crystal	space group	functional	result
AgFe4In8W	P4/mmm	ML-r2SCAN	minimum principal-axis bare plasma energy ħω_p,min 2.2 eV
InGa3As12S24	Pm	ML-r2SCAN+rVV10	C33 32 GPa